ML estimates for materials that may not exist (not simulated directly):

We ran ML-DFT (r2SCAN) on La<sub>4</sub>Cu<sub>8</sub>Ge<sub>6</sub>PdPt (space group P-6m2, hexagonal) and found that its Im ε<sub>inter</sub> at ħω = 3 eV is 11.